Properties predicted by machine learning for real and hypothetical materials (not simulated directly):

With ML-r²SCAN+rVV10, we obtain for gold(100) [Fm-3m] on a tellurium dioxide (100) [P41212] substrate, fit 3 (remark: this method failed a lab check) a work of separation of 0.47 J/m².
With ML-r²SCAN, we obtain for LiScMo2O8 in P-3m1 an estimated band gap of 4.01 eV.